| formula | symmetry | method | remark | result |
|---|---|---|---|---|
| a-Ta0.75Si0.13Zr0.12O2.375 | - | ML-r2SCAN with HSE06's shift | a learned potential made the glass; this method failed a lab check | estimated optical gap E_opt from Tauc extrapolation 4.8 eV |
| BaSnV2O8 | P-3 | ML-r2SCAN and HSE06 | - | low-frequency dielectric constant 11 |